Predictions of a model fitted to DFT for known or invented materials.

crystal, functional, remark, result
In0.625Ga0.375As0.1875P0.8125/Al0.625Ga0.375As0.375Sb0.625 heterojunction grown on GaAs(001), ML-HSE06 + spin-orbit coupling, this method failed a lab check, conduction band step from In0.625Ga0.375As0.1875P0.8125 to Al0.625Ga0.375As0.375Sb0.625 0.24 eV
MgxZn1−xO (x = 0.3125)/MgxZn1−xO (x = 0.0625) heterojunction grown on ZnO(10−10), ML-HSE06 + spin-orbit coupling, this method failed a lab check, conduction band step from Mg0.3125Zn0.6875O to Mg0.0625Zn0.9375O -0.31 eV
Al0.0625Ga0.9375P0.1875Sb0.8125/In0.125Al0.875As0.125Sb0.875 on InP(001), ML-HSE06 + spin-orbit coupling, this method failed a lab check, conduction band step from Al0.0625Ga0.9375P0.1875Sb0.8125 to In0.125Al0.875As0.125Sb0.875 0.01 eV
Si0.65625Ge0.34375/Al0.5625Ga0.4375P on Si(001), ML-HSE06 + spin-orbit coupling, this method failed a lab check, conduction band step from Si0.65625Ge0.34375 to Al0.5625Ga0.4375P 0.07 eV
Zn0.375Cd0.625S/AlAs0.875P0.125 on InP(110), ML-HSE06 + spin-orbit coupling, this method failed a lab check, conduction band step from Zn0.375Cd0.625S to AlAs0.875P0.125 0.70 eV
GaAs1−xSbx (x = 0.9375)/GaAs1−xSbx (x = 0.4375) heterojunction grown on InP(001), ML-HSE06 + spin-orbit coupling, this method failed a lab check, conduction band step from GaAs0.0625Sb0.9375 to GaAs0.5625Sb0.4375 -0.40 eV
Si0.15625Ge0.71875Sn0.125/Si1−xGex (x = 0.9375) heterojunction grown on Si0.75Ge0.25(001), ML-HSE06 + spin-orbit coupling, this method failed a lab check, conduction band step from Si0.15625Ge0.71875Sn0.125 to Si0.0625Ge0.9375 0.12 eV
InxGa1−xAs (x = 0.875)/GaAs1−xSbx (x = 0.6875) heterojunction grown on InAs(001), ML-HSE06 + spin-orbit coupling, this method failed a lab check, conduction band step from In0.875Ga0.125As to GaAs0.3125Sb0.6875 0.55 eV
In0.1875Al0.0625Ga0.75As/GaAs0.875Sb0.125 on In0.0625Al0.9375P(001), ML-HSE06 + spin-orbit coupling, this method failed a lab check, conduction band step from In0.1875Al0.0625Ga0.75As to GaAs0.875Sb0.125 0.10 eV
Al0.8125Ga0.1875As0.25Sb0.75/GaP heterojunction grown on InAs(001), ML-HSE06 + spin-orbit coupling, this method failed a lab check, conduction band step from Al0.8125Ga0.1875As0.25Sb0.75 to GaP -0.89 eV
InxGa1−xP (x = 0.5)/Al0.0625Ga0.9375As0.4375P0.5625 heterojunction grown on AlAs0.4375P0.5625(110), ML-HSE06 + spin-orbit coupling, this method failed a lab check, conduction band step from In0.5Ga0.5P to Al0.0625Ga0.9375As0.4375P0.5625 0.20 eV
Si1−xGex (x = 0.21875)/Si0.3125Ge0.625Sn0.0625 heterojunction grown on Si0.59Ge0.41(001), ML-HSE06 + spin-orbit coupling, this method failed a lab check, conduction band step from Si0.78125Ge0.21875 to Si0.3125Ge0.625Sn0.0625 0.30 eV
In0.4375Ga0.5625As/Zn0.4375Cd0.5625S0.6875Te0.3125 on InAs(001), ML-HSE06 + spin-orbit coupling, this method failed a lab check, conduction band step from In0.4375Ga0.5625As to Zn0.4375Cd0.5625S0.6875Te0.3125 0.52 eV
In0.5Al0.5Sb/Zn0.3125Mg0.6875Te on In0.5Ga0.5Sb(001), ML-HSE06 + spin-orbit coupling, this method failed a lab check, conduction band step from In0.5Al0.5Sb to Zn0.3125Mg0.6875Te 0.43 eV
ZnO/InxAl1−xN (x = 0.25) heterojunction grown on In0.125Al0.875N(10−10), ML-HSE06 + spin-orbit coupling, this method failed a lab check, conduction band step from ZnO to In0.25Al0.75N 0.40 eV
InP/In0.5Al0.125Ga0.375As heterojunction grown on InP(001), ML-HSE06 + spin-orbit coupling, this method failed a lab check, conduction band step from InP to In0.5Al0.125Ga0.375As -0.18 eV
InxAl1−xP (x = 0.3125)/Al0.875Ga0.125As0.6875Sb0.3125 heterojunction grown on Al0.8125Ga0.1875Sb(001), ML-HSE06 + spin-orbit coupling, this method failed a lab check, conduction band step from In0.3125Al0.6875P to Al0.875Ga0.125As0.6875Sb0.3125 0.30 eV
AlAs/AlAs1−xSbx (x = 0.875) heterojunction grown on GaAs(001), ML-HSE06 + spin-orbit coupling, this method failed a lab check, conduction band step from AlAs to AlAs0.125Sb0.875 -0.11 eV
In0.0625Al0.875Ga0.0625As/CdS0.625Se0.375 on GaSb(001), ML-HSE06 + spin-orbit coupling, this method failed a lab check, conduction band step from In0.0625Al0.875Ga0.0625As to CdS0.625Se0.375 -0.63 eV
InxAl1−xN (x = 0.125)/AlxGa1−xN (x = 0.4375) heterojunction grown on ZnO(10−10), ML-HSE06 + spin-orbit coupling, this method failed a lab check, conduction band step from In0.125Al0.875N to Al0.4375Ga0.5625N -0.12 eV
CdSe/InAs0.1875P0.8125 on InP(001), ML-HSE06 + spin-orbit coupling, this method failed a lab check, conduction band step from CdSe to InAs0.1875P0.8125 0.25 eV
AlP1−xSbx (x = 0.0625)/ZnS1−xSex (x = 0.75) heterojunction grown on ZnSe0.5Te0.5(001), ML-HSE06 + spin-orbit coupling, this method failed a lab check, conduction band step from AlP0.9375Sb0.0625 to ZnS0.25Se0.75 0.22 eV
AlSb/In0.8125Ga0.1875As0.625P0.375 heterojunction grown on InP(001), ML-HSE06 + spin-orbit coupling, this method failed a lab check, conduction band step from AlSb to In0.8125Ga0.1875As0.625P0.375 -0.82 eV
InxAl1−xP (x = 0.75)/HgxMg1−xS (x = 0.0625) heterojunction grown on InP(001), ML-HSE06 + spin-orbit coupling, this method failed a lab check, conduction band step from In0.75Al0.25P to Hg0.0625Mg0.9375S 0.22 eV
InP/Si0.84375Ge0.15625 on Ge0.90625Sn0.09375(110), ML-HSE06 + spin-orbit coupling, this method failed a lab check, conduction band step from InP to Si0.84375Ge0.15625 -0.26 eV
InxAl1−xAs (x = 0.1875)/GaAs1−xSbx (x = 0.75) heterojunction grown on GaAs(110), ML-HSE06 + spin-orbit coupling, this method failed a lab check, conduction band step from In0.1875Al0.8125As to GaAs0.25Sb0.75 -0.03 eV
In0.6875Al0.125Ga0.1875As0.875Sb0.125/In0.4375Ga0.5625As0.375Sb0.625 on GaSb(001), ML-HSE06 + spin-orbit coupling, this method failed a lab check, conduction band step from In0.6875Al0.125Ga0.1875As0.875Sb0.125 to In0.4375Ga0.5625As0.375Sb0.625 0.27 eV
InxGa1−xAs (x = 0.375)/In0.625Al0.25Ga0.125As heterojunction grown on InP(001), ML-HSE06 + spin-orbit coupling, this method failed a lab check, conduction band step from In0.375Ga0.625As to In0.625Al0.25Ga0.125As 0.19 eV
AlAs1−xSbx (x = 0.3125)/InxAl1−xAs (x = 0.25) heterojunction grown on In0.625Al0.375As(001), ML-HSE06 + spin-orbit coupling, this method failed a lab check, conduction band step from AlAs0.6875Sb0.3125 to In0.25Al0.75As 0.03 eV
MgS1−xSex (x = 0.6875)/In0.25Ga0.75As0.25Sb0.75 heterojunction grown on In0.25Al0.75As(001), ML-HSE06 + spin-orbit coupling, this method failed a lab check, conduction band step from MgS0.3125Se0.6875 to In0.25Ga0.75As0.25Sb0.75 -0.41 eV
InAs0.125P0.875/In0.8125Ga0.1875As0.5Sb0.5 on InP(110), ML-HSE06 + spin-orbit coupling, this method failed a lab check, conduction band step from InAs0.125P0.875 to In0.8125Ga0.1875As0.5Sb0.5 -0.02 eV
AlAs1−xSbx (x = 0.25)/InxAl1−xAs (x = 0.5625) heterojunction grown on In0.375Ga0.625As(001), ML-HSE06 + spin-orbit coupling, this method failed a lab check, conduction band step from AlAs0.75Sb0.25 to In0.5625Al0.4375As -0.27 eV